Surrogate-model predictions

formula, method, remark, result
Ti (0001)/RuO₂ (101) interface, estimated r2SCAN+rVV10, "this method has passed no lab check, and failed one on pairs that react", interfacial cleavage energy 7.08 J/m^2
Sn (100)/KBr (110) interface, estimated r2SCAN+rVV10, this method failed a lab check: a work of adhesion's change between two substrates, interfacial cleavage energy 0.31 J/m^2
Ca(001) on MgAl2O4(001) (spinel structure), estimated r2SCAN+rVV10, this method failed a lab check: a work of adhesion's change between two substrates, interfacial cleavage energy 0.6 J/m^2
Al (100)/SnO₂ (100), estimated r2SCAN+rVV10, this method failed a lab check: work of separation, work of separation (WoS) 2.67 J/m^2